# Neural-network predictions for real and hypothetical materials

hexagonal palladium (P63/mmc), copper dissolved at low concentration; ML-DFT (r2SCAN); solution energy relative to the elemental solute: -0.16 eV
monoclinic MnGa8B4 (P2/c); ML-DFT (r2SCAN); E_form: 0.02 eV atom⁻¹
SrMg2Sb2 (0001) on top of GaGeTe (0001), fit 2; ML-r²SCAN+rVV10 with HSE06 band edges; valence band offset (SrMg2Sb2 relative to GaGeTe): 0.69 eV
hexagonal Mg3Ir3CuAl2 (P-62m); ML-DFT (r2SCAN); Drude plasma energy ħΩ_p: 4.71 eV
Ni4InSb (Cmcm); ML-DFT (r2SCAN); bulk modulus: 151 GPa
TiGa3 on AlGaN2(000-1); ML-DFT (r2SCAN); interface energy E_int: 0.66 J m-2
orthorhombic In3Co (Pmmn), (001)-oriented surface; ML-DFT (r2SCAN); E_surf: 0.62 J m-2
monoclinic Ba7SrCa16Pd4 (P21/c); ML-DFT (r2SCAN); Drude plasma energy ħΩ_p: 1.41 eV
Na2S (111) on top of MgB7 (001), fit 2; ML-r²SCAN+rVV10 with HSE06 band edges; valence band offset (Na2S relative to MgB7): -1.85 eV
NaScO2 (0001) on top of ZnF2 (100); ML-r²SCAN+rVV10 with HSE06 band edges; valence band offset (NaScO2 relative to ZnF2): 4.96 eV
interface between Re (0001) and SnO2-ended BaSnO3 (001) (cubic perovskite type); ML-r²SCAN+rVV10 with HSE06 band edges; Ec − EF at the interface: -0.27 eV
monoclinic barium pyrovanadate (C2/c), Ba(V); ML-r²SCAN with HSE06 band edges (remark: further charges may be stable); ε(0/+) − Ev: 2.00 eV